Surrogate-model predictions

θ-Al2O3, Sr_Al–V_Al complex with charge -4; ML-predicted HSE06; kinetic barrier to long-range diffusion 2.98 eV